Neural-network predictions for real and hypothetical materials (not simulated directly):

glassy As₁₄Ge₁₄Se₅₅Te₁₇ was studied in ML-r2SCAN+rVV10 (remark: a learned potential made the glass), where its density equals 4.53 g/cm³.
tetragonal Ga₉InAl₂ in P4/mmm, no. 123 was studied in ML-r2SCAN, where its formation energy equals 0.13 eV per atom.
1L MoSi₂N₄ contacted by Ti₃C₂Cl₂ was studied in ML-r2SCAN+rVV10 with HSE06 band edges (remark: this method failed a lab check), where its electron barrier equals 1.24 eV.
a Cmcm ZrGe₂(010) contact on R3̄m CaGa₂As₂(101̄4) was studied in ML-r2SCAN+rVV10 with HSE06 band edges (remark: this method failed a lab check), where its electron barrier equals 0.78 eV.